Output of a DFT surrogate (not calculations).

Calculations on the (110) surface of GeBrF (P213) with ML-r2SCAN yield a VBM depth below vacuum of 6.75 eV.
With ML-r2SCAN, we obtain for the (01-1) surface of AlZn3GaP4S2 (P-1) a VBM depth below vacuum of 5.28 eV.
With ML-r2SCAN+rVV10, we obtain for the (101) surface of lanthanum oxybromide (LaOBr) (P4/nmm) a VBM depth below vacuum of 6.41 eV.
Calculations on the (010) surface of yttrium hafnium tantalum oxide YHfTaO6 (P2_1/c) with ML-r2SCAN yield a VBM depth below vacuum of 7.43 eV.